Rough figures, taken from calculations and perturbed at random.

The short answer is that the approximate HSE06 binding energy (neutral defects, energy released on pairing) for a zirconium-on-aluminum substitution adjacent to an interstitial hydrogen atom in wurtzite aluminum nitride (P6₃mc) is 2.80 eV.
The table lists the approximate HSE06 binding energy (neutral defects, energy released on pairing) for an oxygen divacancy in sinoite (disilicon dinitride oxide) as 0.51 eV.
Density functional theory with approximate HSE06 puts the binding energy (neutral defects, energy released on pairing) for a nitrogen-on-carbon substitution adjacent to an oxygen-on-carbon substitution in zinc-blende silicon carbide at about 0.2 eV.
In approximate HSE06, the binding energy (neutral defects, energy released on pairing) associated with P on Si's site next to Y on Zr's site in ZrSiO4 (I41/amd) is about 6.09 eV.
Checked the approximate HSE06 binding energy (neutral defects, energy released on pairing) for an indium-site vacancy adjacent to an interstitial fluorine atom in bixbyite indium oxide (remark: v_In–F_i(0) can rearrange into a lower defect; the host may rearrange around v_In–F_i(0); v_In–F_i can rearrange into a lower defect; F_i can rearrange into a lower defect) and got about 1.5 eV.
The value we adopt for the approximate HSE06 binding energy (neutral defects, energy released on pairing) of a silicon-on-hafnium substitution adjacent to an yttrium-on-hafnium substitution in baddeleyite-type hafnium oxide is 0.9 eV.
Here the binding energy (neutral defects, energy released on pairing) for O on S's site next to O on S's site in 2H-WS2 (P63/mmc) is given by approximate HSE06 as 0.32 eV.
The approximate HSE06 number for the binding energy (neutral defects, energy released on pairing) of Al on C's site next to O on C's site in C (Fd-3m) is 5.40 eV.
The value we adopt for the approximate HSE06 binding energy (neutral defects, energy released on pairing) of a germanium-site vacancy adjacent to an interstitial hydrogen atom in α-quartz germanium dioxide (P3₁21) (remark: v_Ge–H_i can rearrange into a lower defect; v_Ge can rearrange into a lower defect) is about 4.12 eV.
The binding energy (neutral defects, energy released on pairing) for S on As's site next to Sn on Ga's site in zinc-blende GaAs (F-43m), according to approximate HSE06, is about 0.31 eV.
In the approximate HSE06 description of a fluorine-on-oxygen substitution adjacent to a hafnium-on-aluminum substitution in theta-alumina (C2/m), the binding energy (neutral defects, energy released on pairing) is 1.37 eV.
For Ti on Al's site next to interstitial H in wurtzite AlN (P63mc), the binding energy (neutral defects, energy released on pairing) at the approximate HSE06 level of theory is about 2.5 eV.
The binding energy (neutral defects, energy released on pairing) for a copper-on-gallium substitution adjacent to a silicon-on-gallium substitution in zinc-blende gallium arsenide, according to approximate HSE06, is 1.28 eV.
When C on Si's site next to Ge on Si's site in diamond cubic Si (Fd-3m) is treated with approximate HSE06, the binding energy (neutral defects, energy released on pairing) is 0.0 eV.
We report the approximate HSE06 binding energy (neutral defects, energy released on pairing) for F on O's site next to a vacancy of O in α-SnO (P4/nmm) as 0.06 eV.
Method: approximate HSE06; property: binding energy (neutral defects, energy released on pairing); structure: a nitrogen-on-oxygen substitution adjacent to a tungsten-on-hafnium substitution in monoclinic ordered Hf₀.₅Zr₀.₅O₂ (Pc, an ordered alloy) (remark: a level of N_O–W_Hf may be missing); value: about 2.57 eV.
At the approximate HSE06 level, the binding energy (neutral defects, energy released on pairing) for Sn on Ge's site next to interstitial F in zinc-blende SiGe (F-43m, an ordered alloy) (remark: Sn_Ge–F_i(0) may not be converged; Sn_Ge(0) can rearrange into a lower defect; F_i can rearrange into a lower defect) is 0.01 eV.
In this work, the binding energy (neutral defects, energy released on pairing) for Al on Zn's site next to a vacancy of Zn in zinc-blende ZnSe (F-43m) at the approximate HSE06 level is 2.64 eV.
